Properties predicted by machine learning for possibly hypothetical materials (not first-principles results).

Within ML-r2SCAN with spin–orbit coupling, Na3In2(VO4)3 in C2/c is found to have a spin-splitting energy ΔE (VB) of 0.0 meV. Within ML-r2SCAN with spin–orbit coupling, rhombohedral InK5Sb2 in #166 is found to have a spin-splitting energy ΔE (VB) of 0.0 meV. triclinic Ag2KSbSe3 in #2 was studied in ML-r2SCAN with spin–orbit coupling, where its spin-splitting energy ΔE (VB) equals 0.0 meV. N6H10O3 in P-1 was studied in ML-r2SCAN with spin–orbit coupling, where its spin-splitting energy ΔE (VB) equals 0.0 meV. monoclinic Al2GeSe4 in #12 was studied in ML-r2SCAN with spin–orbit coupling, where its spin-splitting energy ΔE (VB) equals 0.0 meV. BaLaCuS3 in Cmcm was studied in ML-r2SCAN with spin–orbit coupling, where its spin-splitting energy ΔE (VB) equals 0.0 meV. monoclinic AmCsS4Sn in #5 was studied in ML-r2SCAN with spin–orbit coupling, where its spin-splitting energy ΔE (VB) equals 6.3 meV. triclinic C10H10BrClN2OS in #2 was studied in ML-r2SCAN with spin–orbit coupling, where its spin-splitting energy ΔE (VB) equals 0.0 meV.